Surrogate-model predictions

rutile TiO2, substitutional Cu on the Ti sublattice paired with substitutional Zn on the Ti sublattice | ML-predicted HSE06 (remark: shallow levels aren't counted) | thermodynamic charge transition level (-1/-2) from the valence band: 0.78 eV